Surrogate-model predictions:

## glassy La$_{13}$Sb$_{22}$Te$_{65}$
ML-r²SCAN+rVV10 results
remark: a learned potential made the glass
mass density ρ$_{m}$: 5.8 g cm⁻³

## amorphous Ag44Zn35Sn21 oxide
ML-r²SCAN+rVV10 results
remark: a learned potential made the glass
mass density ρ$_{m}$: 6.8 g cm⁻³

## glassy In$_{0.65}$Mg$_{0.25}$Si$_{0.1}$O$_{1.425}$
ML-r²SCAN+rVV10 results
remark: a learned potential made the glass
mass density ρ$_{m}$: 5.7 g cm⁻³

## glassy AlYO$_{x}$N$_{y}$ (Al:Y = 61:39, O:N = 50:50)
ML-r²SCAN+rVV10 results
remark: a learned potential made the glass
mass density ρ$_{m}$: 4.0 g cm⁻³

## glassy La$_{24}$Te$_{76}$
ML-r²SCAN+rVV10 results
remark: a learned potential made the glass
mass density ρ$_{m}$: 5.8 g cm⁻³

## glassy Ge$_{21}$Se$_{14}$Sn$_{14}$Te$_{51}$
ML-r²SCAN+rVV10 results
remark: a learned potential made the glass
mass density ρ$_{m}$: 5.5 g cm⁻³

## amorphous Nb57Al26Si17 oxide
ML-r²SCAN+rVV10 results
remark: a learned potential made the glass
mass density ρ$_{m}$: 3.7 g cm⁻³

## melt-quenched amorphous B$_{17}$Fe$_{24}$W$_{59}$
ML-DFT (r2SCAN) results
remark: a learned potential made the glass
mass density ρ$_{m}$: 15.4 g cm⁻³

## glassy LaLuO$_{x}$N$_{y}$ (La:Lu = 95:5, O:N = 50:50)
ML-r²SCAN+rVV10 results
remark: a learned potential made the glass
mass density ρ$_{m}$: 6.2 g cm⁻³

## amorphous Ge22Se71Sn7
ML-r²SCAN+rVV10 results
remark: a learned potential made the glass
mass density ρ$_{m}$: 4.3 g cm⁻³

## glassy Al$_{0.5}$Si$_{0.42}$B$_{0.08}$O$_{1.71}$
ML-r²SCAN+rVV10 results
remark: a learned potential made the glass
mass density ρ$_{m}$: 2.6 g cm⁻³

## melt-quenched amorphous B$_{5}$Nb$_{6}$Ni$_{89}$
ML-DFT (r2SCAN) results
remark: a learned potential made the glass
mass density ρ$_{m}$: 8.9 g cm⁻³